Surrogate-model predictions

interface between CuPd(110) and C(110) (diamond structure)
functional: ML-predicted r2SCAN+rVV10
remark: this method failed its lab check
separation work: 3.57 J/m²

ThRh3(100) with a CoAl(110) overlayer
functional: ML-predicted r2SCAN+rVV10
ideal work of separation (W_sep): 4.52 J/m²

interface between Sr(111) and IrO2(100) (rutile structure)
functional: ML-predicted r2SCAN+rVV10
remark: this method has passed no lab check, and failed one on pairs that react
separation work: 3.93 J/m²

AuSn(10-10) with a LaGa2(10-12) overlayer
functional: ML-predicted r2SCAN+rVV10
ideal work of separation (W_sep): 2.02 J/m²

Pnma Ir2Si(001) on C2/c Pd5B2(100)
functional: ML-predicted r2SCAN+rVV10
ideal work of separation (W_sep): 3.24 J/m²

Hf(0001) with a PdGe(011) overlayer
functional: ML-predicted r2SCAN+rVV10
ideal work of separation (W_sep): 3.38 J/m²

Ga2AsP(001) [zincblende (100)] with an InGaO3(0001) overlayer
functional: ML-predicted r2SCAN+rVV10
ideal work of separation (W_sep): 1.83 J/m²

ZnSe(100) with a KZnF3(100) overlayer
functional: ML-predicted r2SCAN+rVV10
ideal work of separation (W_sep): 0.77 J/m²